These calculated values have been blurred a little, so none is exact

Task: estimate the approximate HSE06 result for the nearest-neighbour pair of B substituting for Si and a vacancy left by a missing Si atom in zinc-blende SiGe (an ordered alloy) (remark: B_Si–v_Si can rearrange into a lower defect; B_Si(-1) can rearrange into a lower defect).
Answer: binding energy (positive if they attract) (between neutral defects) 0.81 eV

Task: estimate the approximate HSE06 result for a complex of aluminum in place of one germanium atom and substitutional sulfur on the germanium sublattice in germanium.
Answer: binding energy with the Fermi level at the conduction band's bottom 0.66 eV

Q: What does approximate HSE06 give for C on O's site next to interstitial H in HfO2 in Pca21?
A: The binding energy of the +1 complex is 1.57 eV.

Task: estimate the approximate HSE06 result for a complex of an empty C lattice site and F substituting for C at nearest-neighbour separation in 4H-SiC.
Answer: binding energy (Fermi level at the conduction band's bottom) 2.4 eV

Task: estimate the approximate HSE06 result for a complex of the V_N defect and the P-on-N substitution at nearest-neighbour separation in wurtzite GaN in P63mc.
Answer: stabilization energy of the pair in P_N(0) + v_N(-1) → P_N–v_N(-1) 1.17 eV

Task: estimate the approximate HSE06 result for a single Ti atom replacing Zr directly beside an extra F atom between lattice sites in monoclinic ZrO2 in P21/c (remark: Ti_Zr–F_i(+1) can rearrange into a lower defect; Ti_Zr–F_i(+1) is lower with its parts further apart; the host may rearrange around Ti_Zr–F_i(+1); a lower state of Ti_Zr–F_i(+1) may be missing; Ti_Zr–F_i can rearrange into a lower defect; the host may rearrange around Ti_Zr(+2); F_i(+1) can rearrange into a lower defect; F_i can rearrange into a lower defect).
Answer: binding energy at E_F = the host's own trapped hole's level -0.19 eV

Task: estimate the approximate HSE06 result for the nearest-neighbour configuration of the Li_Ga substitutional defect and N substituting for O in β-Ga2O3.
Answer: energy released by the reaction Li_Ga(-2) + N_O(0) → Li_Ga–N_O(-2) 0.06 eV

Task: estimate the approximate HSE06 result for the B_N-O_N pair in h-BN in P63/mmc.
Answer: energy lowering upon pairing, B_N(0) + O_N(+1) → B_N–O_N(+1) 0.26 eV

Q: What does approximate HSE06 give for a complex of Al replacing a Zr atom and a Sc_Hf substitution in HfZrO4 in Pc (an ordered alloy) (remark: Al_Zr–Sc_Hf can rearrange into a lower defect)?
A: The Fermi-level-dependent binding energy at mid-gap is -0.06 eV.

Q: What does approximate HSE06 give for Li on Zn's site next to Li on Zn's site in wurtzite ZnO in P63mc (remark: a level of Li_Zn(0) may be missing; Li_Zn probably holds its hole too weakly here)?
A: The binding energy (positive if they attract) (Fermi level at the valence band's top) is 0.21 eV.

Q: What does approximate HSE06 give for the C_N-H_i complex in wurtzite AlN in P63mc?
A: The energy lowering upon pairing, C_N(-1) + H_i(-1) → C_N–H_i(-2) is -0.82 eV.

Task: estimate the approximate HSE06 result for a complex of a single Ga atom replacing Si and substitutional N on the O site at nearest-neighbour separation in alpha-quartz SiO2.
Answer: charge-neutral pair binding energy 1.79 eV